Surrogate-model predictions

Compound; System; Method; Long-range migration barrier [eV]
cubic BN; Pt interstitial in charge state 0; ML-HSE06; 1.76